Estimated by a model fitted to DFT

ML-r2SCAN+rVV10 predicts that Y2BiO2(001) [I4/mmm] on top of MgAl2O4(110) [Fd-3m] (remark: this method failed a lab check: work of separation) has a work of separation per unit area of 1.53 J m-2.